Formula & Symmetry & Case & Method & Remark & Result \\
\hline
tetragonal Rh3Al & I4/mmm & - & ML-r²SCAN & - & G 105 GPa \\
hexagonal magnesium tetraboride(10-10) & P6/mmm & - & an ML model of the study of adsorption in HSE06 (starting from r2SCAN's structures) & - & adsorption energy E_ads of H2O calculated with the HSE06 hybrid functional -1.08 eV \\
orthorhombic Y4AuGe3 & Pmm2 & - & ML-HSE & - & predicted energy band gap 0.00 eV \\
melt-quenched amorphous B14H38N17W31 (ρ = 2.032 g/cm³) & - & - & ML-r2SCAN+rVV10 & a learned potential made the glass & energy of formation ΔE_f -0.08 eV per atom \\
Cu3HfSe4 & P-43m & - & ML-r²SCAN & - & ΔE_f -0.64 eV per atom \\
hexagonal LaZnGa2AlP4O & P63mc & - & ML-r²SCAN & - & m_h* 0.61 m0 \\
monoclinic SrTiGeO5 & C2/c & - & ML-r²SCAN & - & predicted energy band gap 3.25 eV \\
Ge9As4S15 & P2/c & - & ML-HSE & - & predicted energy band gap 1.87 eV \\
tetragonal Be2SnSiAs4 & I-4 & substitutional Sb on the Sn site & an ML model of the study of a defect (r2SCAN, against HSE06's band edges) & further charges may be stable & defect formation energy for a midgap Fermi level, minimized over the allowed atomic chemical potentials 0.77 eV \\
monoclinic MnFe5Al4 & C2/m & neutral Fe vacancy, at the Fe-rich extreme & ML-r²SCAN & - & formation energy 0.77 eV \\
monoclinic Si2TeSe3 & Cm & - & ML-HSE & - & electronic part of the relative permittivity (ε_el) 4.97 \\
tetragonal SnSi3 & P-4m2 & neutral Sn vacancy, at the Sn-rich extreme & ML-r²SCAN & - & formation energy 3.32 eV \\
orthorhombic BaLuAuSe3 & Cmcm & Lu self-interstitial, Δμ at the growth limit of lowest defect ΔH_f & ML-r2SCAN+rVV10 with HSE06 band edges & further charges may be stable & formation energy with the Fermi level at midgap 4.19 eV \\
tetragonal LaLiO2 & P4/mmm & neutral La vacancy, at the La-rich extreme & ML-r2SCAN+U & - & formation energy 10.88 eV \\
rhombohedral Ca7S2O6 & R-3m & - & ML-r²SCAN & - & predicted energy band gap 2.63 eV \\
a-B26Fe59Ta15 & - & - & ML-r²SCAN & a learned potential made the glass & energy of formation ΔE_f -0.02 eV per atom \\
tetragonal Zn3Si3AgPIr4 & P42/mmc & - & ML-r²SCAN & - & bulk elastic modulus 177 GPa \\
In2SnGeP4 & I-4 & (121) surface & ML-r2SCAN+rVV10 & - & specific surface energy 0.75 J/m² \\
Aurivillius-phase Bi2W2O9 & Pbcn & T/K = 300 & ML-r²SCAN & - & lattice contribution to thermal conductivity in the isotopically pure limit 2.05 W/m·K \\
trigonal Ti19GeS36 & P-3m1 & - & ML-r²SCAN & - & bulk elastic modulus 41.5 GPa \\
monolayer SnS2 on RuAl(110) & - & - & ML-r2SCAN+rVV10 & - & work of separation without relaxation 5.86 J/m² \\
monoclinic Y2MgCoO6 & P21/c & - & ML-r2SCAN+U and HSE06 & - & electronic part of the relative permittivity (ε_el) 4.98 \\
ZnMn2O4 & Cm & - & ML-r2SCAN+U and HSE06 & - & total (electronic + ionic) dielectric constant 12.2 \\
RbHf2Br9 & P2/c & at 300 K & ML-r2SCAN+rVV10 & - & lattice contribution to thermal conductivity in the isotopically pure limit 0.33 W/m·K \\
orthorhombic CuAsSbS3 & P212121 & As antisite on the Cu site & ML-r2SCAN with HSE06 band edges & further charges may be stable & trap level E_t − E_v (0/−) 1.44 eV \\
Gd3ScO6 & Ia-3 & F on O's site, in the growth that favours it most & ML-r2SCAN with HSE06 band edges & further charges may be stable & formation energy with the Fermi level at midgap -1.57 eV \\
Ag2CdSnTe2Se2 & C2 & (001) surface, from the bulk band edges & ML-r2SCAN+rVV10 & - & ionization potential (IP) 5.26 eV \\
amorphous Ti74La17Fe9 oxide & - & - & ML-r2SCAN+rVV10 & a learned potential made the glass & energy of formation ΔE_f -3.34 eV per atom \\
AgRh2In5 & Immm & (011) surface & ML-r²SCAN & - & electron work function 4.07 eV \\
hexagonal Si3As2O9(10-10) & P-62c & - & ML-r²SCAN & - & ionization potential (IP) 7.08 eV \\
rhombohedral tellurium & R-3 & vacancy, Δμ at the growth limit of lowest defect ΔH_f & ML-r2SCAN+rVV10 with HSE06 band edges & further charges may be stable & formation energy with the Fermi level at midgap 0.75 eV \\
trigonal La7Ti2Ni2Te3 & P3m1 & - & ML-GGA-PBEsol & - & room-temperature resistivity 245 uOhm cm \\